Output of a DFT surrogate for real and hypothetical materials (not calculations):

Formula  Space group  Case  Theory  Remark  Result
Al3LiAs2Te2  P-4m2  temperature: 300  ML-r2SCAN meta-GGA  -  mean lattice thermal conductivity with one isotope of each element at 300 K by the Boltzmann equation in r2SCAN 18.1 W/(m K)
GaTi deposited on a-HfO2  -  -  ML-r2SCAN meta-GGA  a learned potential made the glass  unrelaxed work of separation 2.26 J/m²
palladium containing dissolved beryllium at 550 kelvin  -  -  ML-r2SCAN meta-GGA  -  free energy of segregation to grain boundaries -0.54 eV
Ga5Y9S21  P-1  -  ML-r2SCAN meta-GGA  -  electronic permittivity 6.25
Ba3As2O8  C2  -  ML-r2SCAN+U  without LO-TO splitting  top optical phonon 840 cm⁻¹
amorphous SiO2/HfO2 with an oxide layer of 50% Ba and 50% Hg  -  -  ML-r2SCAN meta-GGA  a learned potential made the glass; this method failed a lab check; the HfO2 is largely crystalline  threshold shift -1.173 V
Ba3P6O6N8  P-3  nitrogen-site sulfur  ML-HSE06 hybrid DFT  further charges may be stable  transition level above valence band (+1/0) 3.86 eV
ZnCu4Pt3  Pmmm  -  ML-r2SCAN meta-GGA  -  bulk modulus 197 GPa